Predictions of a model fitted to DFT for possibly hypothetical materials:

CrGaCo₂AgSb₂O₁₀ (P2₁/c) by ML-r2SCAN+U -> hole mass 10.5 m_e
Ta₈In₂CoSb₂Te₂₁ (C2/m) by ML-r2SCAN+rVV10 -> shear modulus 18.8 GPa
ErZn₁₂ contact to aluminum nitride (0001) by ML-r²SCAN -> interface energy 1.82 J/m²
Cu₂Au₄GeSb (R-3m) by ML-r²SCAN -> plasma frequency 6.27 eV